Crystal & Symmetry & Case & Theory & Remark & Result \\
\hline
Co$_{2}$P$_{2}$H$_{15}$C$_{17}$N$_{3}$ & C222$_{1}$ & - & ML-r2SCAN+rVV10 & - & estimated band gap 2.05 eV \\
glassy Mg-Sr-O (cation ratio Mg:Sr = 97:3) & - & - & ML-r2SCAN & a learned potential made the glass & static dielectric constant 10.1 \\
Ca$_{3}$BiI$_{3}$ & I4mm & - & ML-HSE06 & - & estimated band gap 1.92 eV \\
kesterite CZTS & - & point defect Ga$_{Sn}$ & ML-HSE06 & further charges may be stable & transition level above valence band (0/-1) 0.05 eV \\
Sc6Tl2Co9Sn & Pmc21 & - & ML-r2SCAN & - & plasma frequency 1.88 eV \\
monoclinic Ag4CdSi2S7 & No. 9 & samarium substitutional on silver, at the chemical potential limit most favorable to the defect & ML-r2SCAN with HSE06 band edges & further charges may be stable & formation energy with Fermi level in mid gap 2.07 eV \\
SmRh$_{2}$B$_{2}$C & I4/mmm & (101) slab & ML-r2SCAN & - & work function 2.96 eV \\
La$_{3}$RuGe & Pm & - & ML-r2SCAN & - & formation energy -0.59 eV per atom \\